Compound  Space group  Functional  Enthalpy of formation [eV atom⁻¹]
CrNb4S8  P6_3/mmc  ML-r²SCAN+rVV10  -1.32
Ca5Li4MgPd3Sc7  P6_3/mmc  ML-r2SCAN  -0.23
Cd2HgS3  Cm  ML-LDA  -0.47
AsBaY  P4/nmm  ML-r2SCAN  -1.12
ordered Cs2W1.5Mo1.5O10  P2_1/m  ML-r²SCAN+U+rVV10  -2.22
Ba2CaO6Po  Fm-3m  ML-r2SCAN  -2.36
Co4Hf3Ir4Ni2Si2  P3m1  ML-r2SCAN  -0.58
Pt3Y3Zn2  Pmmm  ML-PBEsol  -0.88